compound  space group  functional  resistivity–mean free path product along the worst axis [×10⁻¹⁶ Ω m²]
SrCuAgBi2  I-4m2, #119  ML-r²SCAN  31
Sn2MnPd4Ge3  P-4m2, #115  ML-r²SCAN  28
Eu6AlBi  Amm2, #38  ML-r²SCAN  138
FeAl2B2  Amm2, #38  ML-r²SCAN  30
Sr2Cu15Ag2  R-3m  ML-r²SCAN  16
Ni2RhCo  Pmma, #51  ML-r²SCAN  9
Nb12IrNi3  Pmmm, #47  ML-r²SCAN  19
ScInAu2Al2  P-3m1, #164  ML-r²SCAN  16
V6In7  R-3m  ML-r²SCAN  67
La2Cd14Ag7Sn29Au21  P-4m2, #115  ML-r²SCAN  33
Sr5Y5Ti4Ga2Co3  P2/m, #10  ML-r²SCAN  106
SrAcBi  P4/nmm, #129  ML-r2SCAN+rVV10  142
Si3MnRu2  P-62m, #189  ML-r²SCAN  52
TlAg6Se8(NSe3)  Fmm2, #42  ML-r²SCAN  57
LaIr2In7  I4/mmm, #139  ML-r²SCAN  21
Zr4CrBi2  I4/mcm, #140  ML-r²SCAN  159
Ca2Ag3Sn  Fmmm, #69  ML-r²SCAN  29
ScZr2Sn3  P4/mmm  ML-r²SCAN  30
BiSn5Te6  R3m, #160  ML-r2SCAN+rVV10  33
BaPdTiS3  Cmcm, #63  ML-r²SCAN  514
VPt2Ag  P4/mmm  ML-r²SCAN  15
BaRh2SnGe  I4mm, #107  ML-r²SCAN  39
ONi4As2  Cmmm, #65  ML-r²SCAN  18
MoCo2Cu  P4/mmm, #123  ML-r²SCAN  17